Estimated by a model fitted to DFT

Compound, Symmetry, System, Method, Remark, Result
monoclinic gallia, -, C_O-Co_i pair, surrogate hybrid DFT (HSE06), shallow levels aren't counted, Ec − ε(+2/+5) 2.53 eV
InGaZnO4, P2/m, "Fe on Zn's site next to K on Ga's site, an ordered alloy", surrogate hybrid DFT (HSE06), shallow levels aren't counted, Ec − ε(-1/0) 1.91 eV
cubic indium sesquioxide, -, Re_In-Ti_In pair, ML-hybrid DFT (HSE06), shallow levels aren't counted, Ec − ε(+4/+5) 1.56 eV
monoclinic hafnium dioxide, P2_1/c, Cu_Hf-Na_Hf pair, ML-hybrid DFT (HSE06), shallow levels aren't counted, Ec − ε(0/+1) 5.18 eV
α-quartz silicon(IV) oxide, P3_221, Vac_Si-Cu_i pair, ML-estimated hybrid DFT (HSE06), shallow levels aren't counted, Ec − ε(0/+1) 5.21 eV
calcium difluoride (CaF2), Fm-3m, Mg_Ca-Na_i pair, surrogate hybrid DFT (HSE06), shallow levels aren't counted, Ec − ε(0/+1) 0.77 eV
wurtzite zinc monoxide, -, B atom occupying a Zn lattice site paired with an interstitial vanadium atom, ML-estimated hybrid DFT (HSE06), shallow levels aren't counted, Ec − ε(+3/+4) 1.59 eV
h-boron nitride, P6_3/mmc, Ag_B-N_B pair, ML-hybrid DFT (HSE06), shallow levels aren't counted, Ec − ε(-1/0) 3.13 eV